Estimates, from a fitted model

ML-estimated bandgap [eV]
Ag6Cd7Ge3TeSe15 1.4
Bi2InClO4 2.4
Na3IrO3 1.2
Al16H8I2N2O2 1.7
Rb3IO 2.4
Na0.2K1.8S 2.7
Mg0.11Co2.89O4 1.7
magnesium selenite (MgSeO3) (R-3, No. 148) 5.4